Approximate values from a learned model for known or invented materials (not calculations):

When the (100) surface of C20H32O6 (space group C2) is calculated with ML-r2SCAN, the surface energy per unit area is 0.06 J/m2.
We ran ML-r2SCAN on YGe2 (021) (space group Cmcm) and found that its surface energy per unit area is 0.93 J/m2.